To the reader: each result here is what a machine-learned model estimates the named functional would give, not a calculation or measurement. Some random noise has been added.

Evaluating the impurity-modified work of separation for Sn (100) on α-MoB-structured WB (110) with 8.1 atoms of phosphorus per square nanometre between them (remark: this method has passed no lab check, and failed one on pairs that react) with surrogate r²SCAN+rVV10 gives about 0.5 J m⁻².
The interfacial work of separation obtained with surrogate r²SCAN+rVV10 for V (110) on Mn5Si3-structured Ti5Si3 (10-10) with hydrogen at a coverage of 0.58 ML between them (remark: this method has passed no lab check, and failed one on pairs that react) is about 4.3 J m⁻².
The entry for W (110) deposited over sulfur impurities at 2.3e14 cm⁻² on Fe2P-structured Pd2Si (10-11) (remark: not checked against measurements) records the surrogate r2SCAN relaxed film-substrate work of separation as about 2.1 J m⁻².
Entry for the interface between Au (001) and rock salt-structured NaF (001) containing hydrogen at an areal density of 14.4 nm^-2 (remark: this method failed a lab check: a work of adhesion's change between two substrates): surrogate r²SCAN+rVV10 impurity-modified work of separation = 0.3 J m⁻².
For the Co (0001)/TiO2 (101) (rutile type) boundary decorated with 1/2 ML of chlorine (remark: this method failed a lab check: a work of adhesion's change between two substrates), the relaxed separation work at the surrogate r²SCAN+rVV10 level of theory is 0.29 J m⁻².
